Surrogate-model predictions

Formula	Symmetry	Case	Functional	Result
BN	F-43m	F on N's site next to interstitial O	estimated HSE06	binding energy for (F_{N}–Oᵢ) (q = -1) formed from F_{N} (q = +1) + Oᵢ (q = -2) (positive means attraction) 4.85 eV
tetragonal germanium dioxide	-	La-Fe pair (La_{Ge}–Feᵢ)	ML-HSE06	binding energy for (La_{Ge}–Feᵢ) (q = +2) formed from La_{Ge} (q = -1) + Feᵢ (q = +3) (positive means attraction) 1.73 eV
diamond (carbon)	-	Be-Cl pair (Be_{C}–Cl_{C})	ML-HSE06	binding energy for (Be_{C}–Cl_{C}) (q = -1) formed from Be_{C} (q = -2) + Cl_{C} (q = +1) (positive means attraction) 4.55 eV
wurtzite ZnO	P63mc	O on Zn's site next to Y on Zn's site	surrogate HSE06	binding energy for EF = Ev + Eg/2 (positive means attraction) 0.84 eV
monoclinic hafnium oxide	-	N-Sn pair (N_{O}–Sn_{Hf})	ML-predicted HSE06	binding energy for (N_{O}–Sn_{Hf}) (q = +3) formed from N_{O} (q = +3) + Sn_{Hf} (q = 0) (positive means attraction) 0.59 eV
rutile titanium dioxide	P4₂/mnm	O-Cr pair (O_{Ti}–Crᵢ)	ML-estimated HSE06	binding energy for neutral defects (positive means attraction) 2.05 eV
beta-Ga2O3	C2/m	Cu on Ga's site next to interstitial K	estimated HSE06	binding energy for Fermi level at the host's own trapped hole's level (positive means attraction) 0.09 eV
beta-silicon nitride	-	C-Mn pair (C_{N}–Mn_{Si})	ML-HSE06	binding energy for (C_{N}–Mn_{Si}) (q = -2) formed from C_{N} (q = -1) + Mn_{Si} (q = -1) (positive means attraction) -0.66 eV
CuAu-I ordered In₀.₅Ga₀.₅As	-	Si-Na pair (Si_{Ga}–Naᵢ), ordered arrangement of the alloy atoms	ML-predicted HSE06	binding energy for neutral defects (positive means attraction) -0.37 eV
rutile SnO2	P42/mnm	P on O's site next to a vacancy of Sn	ML-HSE06	binding energy for (P_{O}–v_{Sn}) (q = -1) formed from P_{O} (q = 0) + v_{Sn} (q = -1) (positive means attraction) 5.58 eV
B1 magnesium oxide	-	Al-Cl pair (Al_{Mg}–Clᵢ)	estimated HSE06	binding energy for neutral defects (positive means attraction) 2.99 eV
c-indium oxide	-	Ta-Cu pair (Ta_{In}–Cuᵢ)	ML-HSE06	binding energy for neutral defects (positive means attraction) -0.22 eV